AlₓGa₁₋ₓAs (x = 0.5)/InₓAl₁₋ₓP (x = 0.875) heterojunction on a (001) InAs substrate
functional: ML-HSE06 + SOC
remark: this method failed a lab check
conduction band offset of the second layer with respect to the first layer: -0.1 eV

GaAs/GaSb heterojunction on a (001) GaAs substrate
functional: ML-HSE06 + SOC
remark: this method failed a lab check
conduction band offset of the second layer with respect to the first layer: 0.2 eV

ZnₓCd₁₋ₓSe (x = 0.875)/InₓGa₁₋ₓAs (x = 0.1875) heterojunction on a (110) GaAs substrate
functional: ML-HSE06 + SOC
remark: this method failed a lab check
conduction band offset of the second layer with respect to the first layer: -0.1 eV

MgSe/Al0.625Ga0.375As0.4375Sb0.5625 on GaSb(001)
functional: ML-HSE06 + SOC
remark: this method failed a lab check
conduction band offset of the second layer with respect to the first layer: 0.0 eV

In₀.₄₃₇₅Al₀.₅₆₂₅As₀.₄₃₇₅P₀.₅₆₂₅/InP heterojunction on a (110) InP substrate
functional: ML-HSE06 + SOC
remark: this method failed a lab check
conduction band offset of the second layer with respect to the first layer: -0.4 eV

AlₓGa₁₋ₓN (x = 0.3125)/Mg₀.₃₇₅Cd₀.₀₆₂₅Zn₀.₅₆₂₅O heterojunction on a (101̄0) GaN substrate
functional: ML-HSE06 + SOC
remark: this method failed a lab check
conduction band offset of the second layer with respect to the first layer: -0.4 eV

InₓGa₁₋ₓAs (x = 0.125)/Al₀.₉₃₇₅Ga₀.₀₆₂₅As₀.₆₈₇₅Sb₀.₃₁₂₅ heterojunction on a (001) In₀.₆₂₅Ga₀.₃₇₅As₀.₄₃₇₅P₀.₅₆₂₅ substrate
functional: ML-HSE06 + SOC
remark: this method failed a lab check
conduction band offset of the second layer with respect to the first layer: 0.6 eV

AlP₁₋ₓSbₓ (x = 0.1875)/GaSb heterojunction on a (001) AlAs substrate
functional: ML-HSE06 + SOC
remark: this method failed a lab check
conduction band offset of the second layer with respect to the first layer: 0.4 eV

GaAs₁₋ₓSbₓ (x = 0.4375)/In₀.₁₂₅Ga₀.₈₇₅As₀.₆₈₇₅Sb₀.₃₁₂₅ heterojunction on a (001) InP substrate
functional: ML-HSE06 + SOC
remark: this method failed a lab check
conduction band offset of the second layer with respect to the first layer: -0.2 eV

InₓGa₁₋ₓAs (x = 0.625)/Al₀.₆₂₅Ga₀.₃₇₅As₀.₅Sb₀.₅ heterojunction on a (001) InP substrate
functional: ML-HSE06 + SOC
remark: this method failed a lab check
conduction band offset of the second layer with respect to the first layer: 1.1 eV

InₓGa₁₋ₓN (x = 0.375)/In₀.₀₆₂₅Al₀.₈₁₂₅Ga₀.₁₂₅N heterojunction on a (0001) GaN substrate
functional: ML-HSE06 + SOC
remark: this method failed a lab check
conduction band offset of the second layer with respect to the first layer: 1.7 eV

GaAs₁₋ₓPₓ (x = 0.125)/InₓAl₁₋ₓP (x = 0.3125) heterojunction on a (001) AlP substrate
functional: ML-HSE06 + SOC
remark: this method failed a lab check
conduction band offset of the second layer with respect to the first layer: -0.4 eV